The following values are all machine-learning estimates of the named functional's results, rather than calculations or measurements. Some random noise has been added.

Question: For interstitial Cu located at the Ge(001)/amorphous Lu2O3 boundary (remark: an idealized interface; a learned potential made the glass), what is the dopant segregation energy (best interface site relative to the semiconductor interior, negative if the interface is preferred) in surrogate r2SCAN? Answer: about -1.3 eV.
Surrogate r2SCAN solute segregation energy (energy with the dopant at its preferred interface site less that with it in the semiconductor) for an interstitial B atom at the boundary between Ge(110) and a film of Gd3Si5 (remark: an idealized interface): -3.7 eV.
The surrogate r2SCAN data give the segregation energy (dopant energy at the best interface site minus that inside the semiconductor) for an extra Cu atom between lattice sites at the interface of Si(111) with an overlayer of Os (remark: an idealized interface) as -1.23 eV.
Note on one Co atom in an interstitial position at the boundary between Si(110) and a film of Nb3Rh (relaxed from COD 1538197) (remark: an idealized interface): dopant segregation energy (positive if the dopant prefers the semiconductor interior to every interface site) with surrogate r2SCAN is about -2.2 eV.
Result for an interface between amorphous La0.6Al0.4O1.5 and Ge(001) containing the Co interstitial (remark: an idealized interface; a learned potential made the glass), surrogate r2SCAN level, solute segregation energy (energy with the dopant at its preferred interface site less that with it in the semiconductor): -0.8 eV.
The surrogate r2SCAN value of the interface segregation energy (referenced to the dopant inside the semiconductor, negative if the best interface site attracts it) for the Te_Ge substitutional defect sitting between the amorphous Al0.8Y0.2O1.5 film and the Ge(001) surface (remark: an idealized interface; a learned potential made the glass) is about -1.3 eV.
At the surrogate r2SCAN level, the segregation energy (dopant energy at the best interface site minus that inside the semiconductor) for TaC on Ge(110) with a single As atom replacing Ge at the interface (remark: an idealized interface) is about -1.8 eV.
For the segregation energy (energy change on moving the dopant from inside the semiconductor to its most stable interface site) of the Na_i defect where Zr5Ge3 (Mn5Si3 type) meets Si(111) (remark: an idealized interface), surrogate r2SCAN yields -1.65 eV.
